Estimates, from a fitted model

Columns: ML-estimated refractive index; ML-estimated band gap energy [electron volts]
CaH2O5Te (space group P21/c, no. 14): 1.7 4.1
Cl6GeK2: 1.7 3.9
NiH8C2I2N4O2: 1.8 3.1
Ca0.97Mn0.03Ge2O5 (space group Pbam): 1.9 4.3
SeI4O12: 2.1 3.6
Rb5Sm4Sn4O16F: 1.9 4.3
Y2Se0.08O2.92: 1.9 5.3
Pb2TeI2O3: 2.6 2.5
Fe5In3O12: 2.3 1.9
As2Co3O14Se2: 1.8 3.2
SrPdO2F4: 1.8 2.4
Pb0.591Cd0.2216Ca0.0554Sr0.132F2: 1.7 5.4
Br2F6N2Zn: 1.5 3.7
CaFe2C2O8: 1.9 2.4
KLaO4Si: 1.8 6.8
SrSm2WO7: 2.1 3.7
SrSi(PO4)2: 1.6 7.9
Ca3Fe2H12O12: 1.8 3.0
CuF6Ir: 2.1 1.6
Mg0.0126Ca0.0504Zr0.063Ga0.874N: 2.4 3.2
HgS3Ti: 3.2 1.1
C2P2Zn: 2.2 3.0
GaO4SmSr (space group I4/mmm, no. 139): 2.0 4.8
Gd3Au5O12: 2.4 2.3